README: all listed values are machine-learned estimates of what the stated method would give and should not be cited as calculations or measurements. Some random noise has been added.

ML-estimated HSE binding energy Eb (energy released on pairing) for neutral pair from neutral constituents for the La_Ge-Hf_i associate in diamond-cubic Ge (Fd-3m, No. 227): 2.3 eV.
Entry for the Au-Sc pair (AuSi–ScSi) in diamond cubic Si: ML-estimated HSE binding energy Eb for neutral defects (> 0 is attractive) = about 1.7 eV.
Within ML-estimated HSE, the binding energy Eb (neutral defects, > 0 is attractive) for an iron–zinc defect pair (Fe_{Si}–Zn_{i}) in zinc-blende GeSi (atomically ordered alloy) comes to about 1.92 eV.
Entry for Li on Si's site next to Zn on Zr's site in ZrSiO4 (I41/amd): ML-estimated HSE binding energy E_b (positive if bound) for neutral defects = -0.3 eV.
Evaluating the capture energy (drop in energy on adding one neutral interstitial to the neutral cluster) for the Na_i defect bound to a cluster of four Be substituted next to a vacancy in diamond cubic Si (Fd-3m) with ML-estimated HSE gives 3.3 eV.
At the ML-estimated HSE level, the binding energy of the complex (energy released on pairing) for neutral pair from neutral constituents for a complex of a vanadium substitutional and manganese at an interstitial site in diamond cubic Si is about 1.5 eV.
The ML-estimated HSE prediction for the binding energy of the added interstitial of interstitial Ag held at a monovacancy with one Te substituted in its first shell in Si (remark: all defects neutral) is 4.06 eV.
For a system consisting of Ge on the Si sublattice placed at the V<sub>3</sub>Ge (relaxed from COD 1538974)-on-Si(111) interface (remark: an idealized interface), the ML-estimated r²SCAN segregation energy (negative when the best interface site is more stable than a site inside the semiconductor) is about 0.2 eV.
For the Hf<sub>3</sub>Si<sub>2</sub>/Si(100) heterointerface hosting a substitutional N atom (remark: an idealized interface), the ML-estimated r²SCAN interface segregation energy (lowest-energy interface site minus semiconductor bulk site) is -4.31 eV.
With exchange and correlation described by ML-estimated r²SCAN, the interface segregation energy (referenced to the dopant inside the semiconductor, negative if the best interface site attracts it) for the Fe interstitial at the Si(100) face beneath a layer of a-Hf<sub>0.5</sub>Zr<sub>0.5</sub>O<sub>1.45</sub>N<sub>0.36</sub> (remark: an idealized interface; a learned potential made the glass) is about -0.1 eV.
In ML-estimated r²SCAN, the interfacial dopant segregation energy associated with Na at an interstitial site at the junction of LaC<sub>2</sub> (relaxed from COD 4124622) and Si(100) (remark: an idealized interface) is -0.2 eV.
